Estimates, from a fitted model

ML-estimated band-gap energy [electron volts]:
Ca2 Cu1 F2 O2, 2.2
BiOBr$_{0.72}$I$_{0.28}$, 2.0
Gd1 Rb1 S3 Sr1, 3.8
S5 Zr2 (space group No. 60), 2.0
Ca2 Cd1 N2, 1.5
Dy6 Ga2 Mn2 S16 Si1, 2.3
Al4 S7 Sr1, 4.1
Fe2SiTe0.25Se3.75, 0.9
Bi$_{0.8}$Sb$_{1.2}$Te$_2$S, 0.32
Nb$_{1.9}$Ru$_{0.1}$O$_5$, 2.9
Hf$_{0.39}$Se$_2$Ti$_{0.61}$ (space group No. 164), 0.22
Ba1 Se2 Si2 Te3, 1.9
Cs1 Ge1 Sm1 Te4, 1.1
Cl3 Co1 N1 O2, 3.2
SmBr2.94F0.06, 4.2
Cu0.9Ca0.1O, 1.2
Mg$_{1.09}$Ti$_{0.91}$N$_2$, 2.0
Ag3 Ce2 Ho3 Sr3 Te13, 1.1
BaS$_{0.92}$O$_{0.08}$, 3.5
KFe0.85Ga0.15Cl3, 2.9
P$_{0.4}$Br$_{0.6}$Se (space group No. 14), 2.0
P$_2$Se$_{2.82}$S$_{0.18}$ (space group No. 62), 2.3
H4 La1 Li1 O4, 5.9
Ba1 Ge1 Mn1 S4, 2.9
Eu1 Li1 S3 Sb1, 1.4
Li0.59Cs0.41Ag2PS4, 3.0
P2 Pd1 S4 Se2, 1.7
Fe$_{2.63}$Mg$_{0.37}$O$_4$, 2.0
Hf1 Na2 O3, 5.8
InAs0.89Sb0.11, 0.29
Ba2 Cu2 Hf1 Se5, 1.3
Mg2Al2S2Se3 (space group P-3m1), 3.4